Estimates for ideal, clean interfaces

{"compound": "Ca(111) on WO2(100) (tugarinovite structure)", "method": "ML-r2SCAN+rVV10", "remark": "this method has passed no lab check, and failed one on pairs that react", "work of interfacial separation per unit area [J/m2]": 2.1}
{"compound": "film of cubic MgPd(110) on tetragonal Sn(100)", "method": "ML-r2SCAN+rVV10", "interface separation energy [J/m2]": 1.7}
{"compound": "R-3 Mo3Te4(10-11) on Fm-3m BaTe(100)", "method": "ML-r2SCAN+rVV10", "remark": "this method failed a lab check: work of separation", "interface separation energy [J/m2]": 0.6}
{"compound": "film of monoclinic Ni3Sn4(100) on hexagonal Pt2Si3(0001)", "method": "ML-r2SCAN+rVV10", "interface separation energy [J/m2]": 2.8}
{"compound": "film of cubic HfO2(110) on cubic GaSb(110)", "method": "ML-r2SCAN+rVV10", "interface separation energy [J/m2]": 1}
{"compound": "film of C15 ZrW2(110) on cubic SiC2N4(110)", "method": "ML-r2SCAN+rVV10", "remark": "this method failed a lab check: work of separation", "interface separation energy [J/m2]": 1.9}
{"compound": "film of cubic ZnGa2O4(100) on rhombohedral KDyS2(10-14)", "method": "ML-r2SCAN+rVV10", "interface separation energy [J/m2]": 1.2}
{"compound": "Ir(001) on Zr-ended ZrB2(0001) (aluminium diboride structure)", "method": "ML-r2SCAN+rVV10", "remark": "this method has passed no lab check, and failed one on pairs that react", "work of interfacial separation per unit area [J/m2]": 6.7}
{"compound": "film of B2 HoRh(110) on rutile RuO2(110)", "method": "ML-r2SCAN+rVV10", "interface separation energy [J/m2]": 3.9}
{"compound": "film of B2 VTc(111) on rhombohedral TlSbTe2(0001)", "method": "ML-r2SCAN+rVV10", "remark": "this method failed a lab check: work of separation", "interface separation energy [J/m2]": 1.6}
{"compound": "film of hexagonal Cr2AlC(0001) on orthorhombic ZrGe2(021)", "method": "ML-r2SCAN+rVV10", "interface separation energy [J/m2]": 3.9}
{"compound": "film of tetragonal Ti5Si4(100) on tetragonal NiF2(110)", "method": "ML-r2SCAN+rVV10", "remark": "this method failed a lab check: work of separation", "interface separation energy [J/m2]": 1.3}